* BaP (No. 189): ML-r²SCAN+rVV10 magnetization M 0.000 μB/atom
* HgNi3O2(TeO3)2 (No. 166): ML-r²SCAN+U magnetization M 0.001 μB/atom
* GaIn2Te3 (No. 12): ML-r²SCAN+D4 magnetization M 0.000 μB/atom
* LiScSn2S4 (No. 2): ML-HSE06+D3 magnetization M 0.000 μB/atom